These notes report only estimates from a machine-learned model of what the named methods would give, not calculations or measurements. Some random noise has been added.

For Ni(111) in contact with scheelite-structured SrMoO4(001) across an interface containing carbon impurities at 8.6e14 cm⁻² (remark: this method failed a lab check: a work of adhesion's change between two substrates), the relaxed separation energy per unit area expected from ML-r²SCAN+rVV10 is 0.43 J/m^2.
Modelling the W(110)/rhombohedral perovskite-structured LaAlO3(11-20) boundary decorated with 1/4 ML of nitrogen (remark: not checked against measurements) with ML-r²SCAN, one finds that the work of adhesion (energy per area to part the interface into relaxed surfaces, leaving the impurity where the energy is lower) is 1.44 J/m^2.
Method: ML-r²SCAN; property: relaxed interfacial work of separation; structure: the W(110)/niobium monoxide-structured NbO(110) boundary decorated with boron at a dose of 8.0e14 cm^-2 (remark: not checked against measurements); value: 3.6 J/m^2.
In the ML-r²SCAN description of Al3Sc(111) deposited over 9.9 atoms of hydrogen per square nanometre on VSi-terminated A15-structured V3Si(001) (remark: not checked against measurements), the work of separation (relaxed, with the impurity staying on whichever surface gives the lower energy) is 1.5 J/m^2.
The value we adopt for the ML-r²SCAN+rVV10 relaxed film-substrate work of separation of the Mo(110)/matlockite-structured LaOCl(001) interface after the addition of chlorine at a dose of 7.1e14 cm^-2 (remark: this method failed a lab check: a work of adhesion's change between two substrates) is 0.3 J/m^2.
For the Rh(001)/anti-rutile-structured Ti2N(111) boundary decorated with a sheet density of 9.3e14 carbon atoms per cm² (remark: this method has passed no lab check, and failed one on pairs that react), the relaxed separation work (lower of the values for leaving the impurity on the film or on the substrate) at the ML-r²SCAN+rVV10 level of theory is 3.98 J/m^2.
Here the work of adhesion (energy per area to part the interface into relaxed surfaces, leaving the impurity where the energy is lower) for the Ti(0001)/fluorite-structured CaF2(111) boundary decorated with fluorine at a dose of 5.6e14 cm^-2 (remark: this method failed a lab check: a work of adhesion's change between two substrates) is given by ML-r²SCAN+rVV10 as about 0.8 J/m^2.
Question: For the Ag(111)/orthorhombic perovskite-structured LaScO3(001) boundary decorated with manganese at an areal density of 5.7 nm^-2 (remark: not checked against measurements), what is the work of separation in ML-r²SCAN? Answer: about 1.1 J/m^2.
The relaxed separation work (lower of the values for leaving the impurity on the film or on the substrate) obtained with ML-r²SCAN for Al(111) in contact with Ti-terminated aluminium diboride-structured TiB2(0001) across an interface containing a sheet density of 9.0e14 nitrogen atoms per cm² (remark: not checked against measurements) is 2.6 J/m^2.
The short answer is that the ML-r²SCAN+rVV10 work of separation after relaxation for a layer of Ag(001) on a substrate of B-type pentoxide-structured Nb2O5(111) with boron at a dose of 1.1e15 cm^-2 sandwiched between them (remark: this method failed a lab check: a work of adhesion's change between two substrates) is 1.34 J/m^2.
Checked the ML-r²SCAN relaxed work of separation (cost per unit area of detaching the film, with the impurity on the more favourable face) for the interface between Pt(001) and scheelite-structured SrMoO4(112) containing oxygen at an areal density of 11.2 nm^-2 (remark: not checked against measurements) and got 0.09 J/m^2.
The entry for the W(110)/matlockite-structured LaOBr(001) boundary decorated with a sheet density of 5.8e14 zirconium atoms per cm² (remark: not checked against measurements) records the ML-r²SCAN separation energy per unit area (after relaxation, impurity kept on the side that minimizes the energy) as about 0.3 J/m^2.
Evaluating the relaxed work of adhesion for an interface holding hydrogen at a coverage of 0.68 ML between Os(0001) and Co2Si-structured Ni2Si(210) (remark: this method has passed no lab check, and failed one on pairs that react) with ML-r²SCAN+rVV10 gives 2.9 J/m^2.
In ML-r²SCAN+rVV10, the interfacial work of separation associated with Sn(100)/TiSi2(010) (C49 type) with 2.7 boron atoms per square nanometre between film and substrate (remark: this method has passed no lab check, and failed one on pairs that react) is 1.5 J/m^2.
System: the Pd(111)/Ti-terminated aluminium diboride-structured TiB2(0001) junction incorporating 12.6 atoms of sulfur per square nanometre (remark: not checked against measurements); functional: ML-r²SCAN; work of separation after relaxation: 1.2 J/m^2.
Note that the ML-r²SCAN+rVV10 work of separation (relaxed, with the impurity staying on whichever surface gives the lower energy) for Al-terminated 211 MAX-structured V2AlC(0001) covered first with phosphorus at a coverage of 0.31 ML and then with Cu(001) (remark: this method has passed no lab check, and failed one on pairs that react) is 1.94 J/m^2.
The relaxed adhesion energy (work per area to split the interface, minimized over which surface keeps the impurity) obtained with ML-r²SCAN for the K(110)/rock salt-structured MgO(110) boundary decorated with 10.7 atoms of oxygen per square nanometre (remark: not checked against measurements) is 0.34 J/m^2.
At the ML-r²SCAN level, the interfacial work of separation for the Ti(0001)/WC-terminated ζ-Fe2N-structured W2C(110) stack with hydrogen impurities at 1.4e15 cm⁻² between the layers (remark: not checked against measurements) is 3.9 J/m^2.
